Output of a DFT surrogate for possibly hypothetical materials (not simulated directly):

According to ML-r2SCAN, phosphorus dissolved at low concentration in rhodium (Rh) in Im-3m, #229 has a solution energy relative to the elemental solute of -0.72 eV.
According to ML-r²SCAN+rVV10, 1L Bi2Te3 on a Pd(111) electrode has a rigid work of separation of 1.86 J/m2.
At the ML-r²SCAN+rVV10 level, BeAl2Te4(001) in I-4, #82 shows a specific surface energy of 0.66 J/m2.
At the ML-r2SCAN level, amorphous Si53B47 oxynitride with 11% N (remark: a learned potential made the glass) shows a low-frequency dielectric constant of 3.87.
According to ML-r²SCAN+rVV10 with HSE06 band edges, orthorhombic AlInN2(010) [wurtzite (10-10)] grown on cubic CsPbCl3(110) has a barrier height for holes going from AlInN2 to CsPbCl3 of -1.24 eV.
At the ML-HSE06 level, ScSe2(20-1) in C2/m, #12 (from the bulk band edges) shows an IP of 5.77 eV.
According to ML-r2SCAN, the a-Al2O3/Hf3W interface, with 7 O/nm² at the interface (remark: a learned potential made the glass) has an unrelaxed work of adhesion of 2.59 J/m2.
At the ML-r²SCAN with HSE06's shift level, a-Ta16Sn14Sb22Se48 (remark: a learned potential made the glass; this method failed a lab check) shows a predicted optical band gap Eg from the Tauc plot of 1.09 eV.
According to ML-HSE06, the H(i) defect in In2Ti2O7 in C2/m, #12 (remark: further charges may be stable) has a (+1/0) donor level above the valence band of 4.06 eV.
According to ML-HSE06, YCu2ScO4(11-20) in P-3m1, #164 (from the bulk band edges) has an IP of 4.91 eV.
According to ML-r2SCAN, the Vac(O)⁰ defect in Sr6MoO8 in Fm-3m, #225 (under oxygen-rich conditions) has a formation enthalpy of 5.99 eV.
At the ML-r²SCAN+rVV10 level, DyBi2S2 in R-3m shows a bulk modulus B0 of 35.6 GPa.
At the ML-r2SCAN level, Ca2AcSc5In8 in Cmmm, #65 shows an E_f of -0.52 eV/atom.
According to ML-HSE06, the S(F) defect in KWO3F in Pnma, #62 (remark: further charges may be stable) has a (+1/0) donor level above the valence band of 2.64 eV.
According to ML-r2SCAN, Y6Ag2Ge9Pt9 in P6mm, #183 has an elastic shear modulus of 47.1 GPa.
At the ML-r2SCAN level, a-Fe50Si25B25 (at.%) (remark: a learned potential made the glass; the modulus is about 15% above a fully relaxed glass's) shows a Young's modulus of 200 GPa.
According to ML-r²SCAN+U+rVV10, V2Cu2N2(CuF4)F3 in P-6c2, #188 has a predicted bandgap energy of 0.60 eV.
At the ML-r²SCAN with HSE06 band edges level, a TiIr/GaN(10-10) stack (remark: this method failed a lab check) shows a φBn of 0.67 eV.
At the ML-r²SCAN with HSE06 band edges level, the W(i) defect in Ca2NbWN5 in Immm, #71 (remark: further charges may be stable) shows a (+1/0) donor level above the valence band of 1.83 eV.
According to ML-r²SCAN+rVV10, a-Bi63N37 (2.252 g/cm3) (remark: a learned potential made the glass) has a formation energy of 0.14 eV/atom.
At the ML-r2SCAN level, CaHf4Rh5(001) in P4/mmm, #123 shows a specific surface energy of 0.99 J/m2.
According to ML-HSE06 on a learned potential's paths, migration of the lutetium vacancy in lutetium niobate (LuNbO4) in P2/c, #13 (ion charge: 3, path: the easiest) has a diffusion energy barrier of 2.58 eV.
At the ML-r2SCAN level, the (102) surface of HfTiRh6 in P4/mmm shows a work function Φ of 4.42 eV.
At the ML-r²SCAN+rVV10 level, SrTeI in C2/m shows a bulk modulus B0 of 16.8 GPa.